Learned estimates of DFT results for materials that may not exist (not simulated directly).

With ML-HSE06, we obtain for hexagonal NpBr₂ (neptunium bromide) (space group P6₃/mmc) an estimated bandgap of 0.6 eV.
Calculations on triclinic C₁₂H₁₈Br₄N₂OZn (space group P-1) with ML-HSE06 yield an estimated bandgap of 3.9 eV.
With ML-HSE06, we obtain for Zn3Sc2N4 (space group P63/mmc) an estimated bandgap of 1.9 eV.
Calculations on tetragonal Y-Co-Pt compound Y₂CoPt₃ (space group P4/mmm) with ML-HSE06 yield an estimated bandgap of 0.0 eV.
Calculations on monoclinic Al₂GeO₅ (space group C2/c) with ML-HSE06 yield an estimated bandgap of 6.2 eV.
With ML-G0W0 with spin-orbit coupling, we obtain for rhombohedral ordered Hg₀.₂Zn₀.₈Se (space group R3m) an estimated bandgap of 1.5 eV.
Calculations on monoclinic GdO(TaO₃) (space group P2₁/m) with ML-HSE06 yield an estimated bandgap of 5.5 eV.
With ML-HSE06, we obtain for triclinic MnC₄N₄H₂₀Se₂ (space group P-1) an estimated bandgap of 3.6 eV.
Calculations on monoclinic BaSr₃Te₂Se₆ (space group P2₁/c) with ML-HSE06 yield an estimated bandgap of 1.4 eV.
With ML-HSE06, we obtain for rhombohedral Cs₄YNp₃S₈ (cesium yttrium neptunium sulfide) (space group R-3m) an estimated bandgap of 1.2 eV.
Calculations on SnSr2Te (space group P2221) with ML-HSE06 yield an estimated bandgap of 0.8 eV.
With ML-HSE06, we obtain for monoclinic TmNbO₄ (thulium niobium oxide) (space group P2/c) (remark: 4f levels left out) an estimated bandgap of 5.0 eV.
With ML-GW (G0W0@r2SCAN), we obtain for ThZr2ZnO7 (space group Cm) an estimated bandgap of 5.7 eV.
Calculations on rhombohedral MnGeO₃ (space group R3c) with ML-HSE06 yield an estimated bandgap of 2.5 eV.
With ML-HSE06, we obtain for triclinic ZnCd₂In₄Pd₂Se₁₁ (space group P-1) an estimated bandgap of 1.2 eV.
Calculations on Sr7W4O19 (space group C2/m) with ML-HSE06 yield an estimated bandgap of 4.1 eV.
With ML-HSE06, we obtain for cubic Cu₃CdSi₄O₁₂ (space group Im-3) an estimated bandgap of 4.0 eV.
With ML-G0W0 with spin-orbit coupling, we obtain for rhombohedral NaNbO₃ (sodium niobium oxide) (space group R-3c) an estimated bandgap of 3.8 eV.
Calculations on monoclinic SrIn₂O₄ (strontium indium oxide) (space group P2₁/c) with ML-G0W0 with spin-orbit coupling yield an estimated bandgap of 3.1 eV.
Calculations on As4Te3O3 (space group Cm) with ML-HSE06 yield an estimated bandgap of 0.8 eV.
Calculations on trigonal Al₈Cr₉In₃Ga₁₆Pt₃ (space group P-3m1) with ML-HSE06 yield an estimated bandgap of 0.0 eV.
With ML-HSE06, we obtain for monoclinic LiPaCl₆ (lithium protactinium chloride) (space group C2/m) an estimated bandgap of 4.0 eV.
With ML-HSE06, we obtain for ReTeClO8 (space group P21/c) an estimated bandgap of 3.5 eV.
Calculations on tetragonal HgCdZn₂S₄ (mercury cadmium zinc sulfide) (space group I-42m) with ML-QSGW yield an estimated bandgap of 2.9 eV.
With ML-HSE06, we obtain for triclinic Ag₈Ga₇SbO₁₆ (space group P1) an estimated bandgap of 1.6 eV.
Calculations on monoclinic CuHgSiAsS₂ (space group P2₁) with ML-HSE06 yield an estimated bandgap of 1.5 eV.
With ML-HSE06, we obtain for orthorhombic CsLiMgPo₂ (space group Pca2₁) an estimated bandgap of 2.2 eV.
Calculations on tetragonal Na₂Si₄O₉ (space group P-42₁m) with ML-HSE06 yield an estimated bandgap of 6.3 eV.
With ML-HSE06, we obtain for orthorhombic Mg₆GaSnAs₃O₃ (space group Cmc2₁) an estimated bandgap of 0.5 eV.
With ML-HSE06, we obtain for rhombohedral Tl₂Ga₄Ge₅O₁₇ (space group R3m) an estimated bandgap of 4.8 eV.
With ML-HSE06 with spin-orbit coupling, we obtain for tetragonal Be₆Zn₂Sb₃AsSe₂ (space group I-4) an estimated bandgap of 1.6 eV.
Calculations on Cs2NaGdHF5 (space group P4/mmm) with ML-HSE06 yield an estimated bandgap of 5.6 eV.